Predictions of a model fitted to DFT for real and hypothetical materials (not first-principles results):

With ML-r²SCAN+rVV10, we obtain for CsKAuP (P2$_1$/m) a formation energy from the elements of -0.56 eV per atom.

Calculations on La$_3$Ag$_4$In$_2$ (C2/m) with ML-r2SCAN meta-GGA yield a formation energy from the elements of -0.42 eV per atom.